Surrogate-model predictions

| Crystal | Theory | W$_{sep}$ [J m-2] |
|---|---|---|
| tetragonal ScVO$_{4}$(101) deposited on cubic GaP(110) | estimated r2SCAN+rVV10 | 0.6 |